# Machine-learning estimates for real and hypothetical materials (not calculations)

Formula, Space group, Method, Result
CuNiPd₆, P4/mmm, ML-r2SCAN meta-GGA, estimated E_g 0.00 eV
CeSe₆Y₈, R3̄, ML-r2SCAN meta-GGA, ρ(300 K) 105 uOhm cm